Output of a DFT surrogate for possibly hypothetical materials (not calculations)

Task: estimate the ML-r²SCAN result for orthorhombic Y4RhCu3 (space group Pmm2).
Answer: unscreened Drude ħω_p 3.51 eV

Q: What does ML-r²SCAN give for Ca2Mg4Cu3Ge6Pd3 (space group Cm)?
A: The unscreened Drude ħω_p is 4.11 eV.

Q: What does ML-r²SCAN give for hexagonal MgCu3Zn2 (space group P6/mmm)?
A: The unscreened Drude ħω_p is 7.28 eV.

Q: What does ML-r²SCAN give for orthorhombic Sr3Hf2TiP6 (space group Pnnm)?
A: The unscreened Drude ħω_p is 1.70 eV.